A fitted model's guesses for known or invented materials (not first-principles results).

We ran ML-r2SCAN on Co₄₇NiGa₁₆ intermetallic (Fmm2) and found that its magnetic moment is 1.21 Bohr magnetons per atom. We ran ML-r²SCAN+U+rVV10 on sodium thallium strontium bromide (Na₃Tl₃SrBr₈) (R3̄m) and found that its effective hole mass along the crystallographic c axis is 1.2 m₀. We ran ML-r2SCAN on tantalum iridium carbide (TaIrC) (C2/m) and found that its electronic DOS g(E_F) is 0.34 per eV per atom. We ran ML-r2SCAN on SrAl₇Nb₈O₃₁F (P1) and found that its magnetic moment is 0.00 Bohr magnetons per atom. When sodium silver bromide (NaAgBr₆) (P1̄) is calculated with ML-r²SCAN+rVV10, the splitting of the top two valence bands is 0.18 eV. We ran ML-r²SCAN+rVV10 on La₂Se₂O (R3̄m) and found that its constant-volume specific heat capacity at 298 K is 0.26 kJ/(kg K). When barium zinc tin silicide (BaZn₂SnSi) (P4/nmm) is calculated with ML-r2SCAN, the solar absorptivity of the opaque material is 45 %. When LaSc2S3 (Immm) is calculated with ML-r²SCAN+rVV10, the reflectance at the dip is 10 %.